Values estimated by a neural network for materials that may not exist (not first-principles results):

At the ML-r²SCAN level, Pd8Ir2Li (C2/m, No. 12) shows a Drude plasma frequency of 3.6 eV.
At the ML-r²SCAN level, Ti3Ni2RhGe3 (P-62m, No. 189) shows a Drude plasma frequency of 1.9 eV.
According to ML-r²SCAN, Mg3Zn2Ag9 (Immm, No. 71) has a Drude plasma frequency of 6.8 eV.
At the ML-r²SCAN level, La3Y3Cu2Ru2 (Cm) shows a Drude plasma frequency of 2.1 eV.
According to ML-r²SCAN, Zr4AuC2 (Cmcm, No. 63) has a Drude plasma frequency of 2.9 eV.
At the ML-r²SCAN level, Ca5Mn3CrAg3Pt12 (Amm2, No. 38) shows a Drude plasma frequency of 2.8 eV.
At the ML-r²SCAN level, In7Ga2Te7 (P-6m2, No. 187) shows a Drude plasma frequency of 2.1 eV.
At the ML-r²SCAN level, U3AlB3C4 (Cmmm, No. 65) shows a Drude plasma frequency of 1.7 eV.